Estimated by a model fitted to DFT

[surrogate r2SCAN+rVV10] Pm-3m HfIr3(100) on Immm Sr2PdO3(001) (remark: this method failed a lab check: work of separation): work of separation = 1.6 J/m²
[surrogate r2SCAN+rVV10] film of P6₃/mmc PtSn(101̄1) on P4₂/mnm MgF₂(110) (remark: this method failed a lab check: work of separation): work of separation = 0.7 J/m²
[surrogate r2SCAN+rVV10] Pm-3m LaPd3(110) on P-62m SrP(10-10) (remark: this method failed a lab check: work of separation): work of separation = 2.2 J/m²
[surrogate r2SCAN+rVV10] film of Pnma PtGe(001) on Pnma IrSi(011): work of separation = 2.5 J/m²